Estimated by a model fitted to DFT

With ML-estimated DFT-HSE06, we obtain for migration of the Co interstitial in 3C-silicon carbide (neutral charge state) a migration barrier of 1.74 eV.